Approximate values from a learned model for known or invented materials.

We ran ML-r²SCAN+rVV10 on GaSi in R3m and found that its vibrational contribution to the free energy at 50 K is 43 meV per atom.